Approximate values: calculated results with some random noise added.

Checked the approximate DFT (r2SCAN) lowest calculated energy vs. the NN pair (charge -3, separation 4.6 Å) for the complex formed by a substitutional nitrogen impurity at the oxygen site and a substitutional magnesium impurity at the hafnium site in monoclinic HfO2 and got -0.30 eV.
Density functional theory with approximate DFT (r2SCAN) puts the lowest calculated energy vs. the NN pair (charge +1, separation 5.67 Å) for the complex formed by a substitutional tin impurity at the gallium site and a substitutional boron impurity at the gallium site in zinc-blende GaAs (#216) at -0.2 eV.
Using approximate DFT (r2SCAN), we find that the lowest calculated energy vs. the NN pair (charge -2, separation 4.91 Å) for the complex formed by an indium-site vacancy and a substitutional tellurium impurity at the arsenic site in CuAu-I ordered InGaAs2 (#115, alloy with ordered site occupancy) is about 0.62 eV.
We report the approximate DFT (r2SCAN) lowest calculated energy vs. the NN pair (charge -2, separation 4.78 Å) for Be on B's site next to Be on B's site in cubic BAs (F-43m) as 0.0 eV.
For N on O's site next to N on O's site in alpha-quartz GeO2 (P3121), we find the approximate DFT (r2SCAN) lowest calculated energy vs. the NN pair (charge -2, separation 3.93 Å) to be -0.3 eV.
